CoSc3Ge2 (#123)
functional: ML-DFT (r2SCAN)
mean acoustic wave velocity: 3.38 km s⁻¹

Cu3TlS2 (#72)
functional: ML-DFT (r2SCAN)
estimated slope of E_g versus the natural logarithm of volume: 1.98 eV